{"formula": "KMnO3(PoO3)", "sg": "#14", "xc": "ML-hybrid DFT (HSE06)", "predicted least direct gap [eV]": 2.74}